formula & functional & remark & n-type Schottky barrier height [eV] \\
\hline
monolayer SnS$_2$ supported on VTe$_2$ & ML-r²SCAN+rVV10 with HSE06 band edges & this method failed a lab check & 0.26 \\
monolayer WSi$_2$N$_4$ supported on NbS$_2$ & ML-r²SCAN+rVV10 with HSE06 band edges & this method failed a lab check & 2.39 \\